# Properties predicted by machine learning for known or invented materials

ML-r2SCAN with HSE06's shift run on glassy La0.78Al0.22O1.5 (remark: a learned potential made the glass; this method failed a lab check) finished: estimated Tauc gap = 5.15 eV